Surrogate-model predictions

Crystal, Method, Remark, Result
P63/mmc K3P(10-10) on Pbcn Rh2O3(100), ML-r2SCAN+rVV10, -, work of interfacial separation 0.91 J m⁻²
trimolybdenum silicide (111) deposited on RbHoO2(0001), ML-r2SCAN+rVV10, this method failed a lab check: work of separation, work of interfacial separation 0.5 J m⁻²
orthorhombic perovskite-type lanthanum scandate (010)/lithium(110) interface, ML-r2SCAN+rVV10, this method failed a lab check: a work of adhesion's change between two substrates, work of separation (WoS) 1.91 J m⁻²
Hf2Te(100) deposited on titanium aluminide (101), ML-r2SCAN+rVV10, -, work of interfacial separation 2.32 J m⁻²
bismuth selenide (0001) deposited on sodium tetrafluoroaluminate (010), ML-r2SCAN+rVV10, -, work of interfacial separation 0.21 J m⁻²
NbGa3(101) deposited on VNi3(001), ML-r2SCAN+rVV10, -, work of interfacial separation 4.03 J m⁻²
indium(110) deposited on scandium tantalate (010), ML-r2SCAN+rVV10, this method failed a lab check: work of separation, work of interfacial separation 0.46 J m⁻²
niobium(110) deposited on cesium bromide (110), ML-r2SCAN+rVV10, this method failed a lab check: work of separation, work of interfacial separation 0.47 J m⁻²